Estimated by a model fitted to DFT

| formula | space group | case | method | migration barrier [eV] |
|---|---|---|---|---|
| 3C-silicon carbide | F-43m | diffusion of interstitial zirconium, charge state +1 | ML-r2SCAN meta-GGA | 1.96 |
| ZrO2 | P21/c | I migration by the interstitial mechanism, monoclinic, charge +1 | ML-predicted HSE06 hybrid DFT | 1.85 |
| β-silicon nitride | P6_3/m | diffusion of interstitial titanium, charge state +3 | estimated r2SCAN meta-GGA | 0.74 |
| CdTe (cadmium telluride) | - | diffusion of interstitial platinum, charge state 0 | estimated HSE06 hybrid DFT | 0.63 |
| ZnTe | F-43m | Ta migration by the vacancy mechanism, zinc-blende, on Zn's site, paired with a vacancy of Zn, charge -1 | estimated r2SCAN meta-GGA | 1.56 |
| bixbyite yttrium oxide | Ia-3 | diffusion of interstitial tellurium, charge state +2 | ML-r2SCAN meta-GGA | 1.47 |
| GaSb | F-43m | Ta migration by the interstitial mechanism, zinc-blende, charge +1 | ML-estimated r2SCAN meta-GGA | 1.38 |
| rutile germanium dioxide | P4_2/mnm | vacancy-assisted diffusion of substitutional indium on germanium sites, charge state -5 | ML-predicted r2SCAN meta-GGA | 2.59 |
| ZnSe | F-43m | Br migration by the interstitial mechanism, zinc-blende, charge -1 | ML-estimated r2SCAN meta-GGA | 0.87 |
| HfSiO4 | I41/amd | Mo migration by the interstitial mechanism, zircon-type, charge +3 | estimated HSE06 hybrid DFT | 1.13 |
| hexagonal lanthanum oxide | P-3m1 | diffusion of interstitial bromine, charge state +1 | estimated HSE06 hybrid DFT | 1.22 |
| rutile titanium dioxide | P4_2/mnm | diffusion of interstitial scandium, charge state +3 | ML-predicted HSE06 hybrid DFT | 1.03 |
| C | Fd-3m | Ga migration by the interstitial mechanism, diamond-cubic, charge 0 | ML-predicted HSE06 hybrid DFT | 3.18 |
| TaC | Fm-3m | Zn migration by the vacancy mechanism, rock-salt, on C's site, paired with a vacancy of C | estimated r2SCAN meta-GGA | 3.97 |
| ZnO (zinc oxide) | - | diffusion of interstitial nickel, charge state +1 | ML-HSE06 hybrid DFT | 0.44 |
| cuprite cuprous oxide | Pn-3m | diffusion of interstitial silicon, charge state +4 | estimated r2SCAN meta-GGA | 0.97 |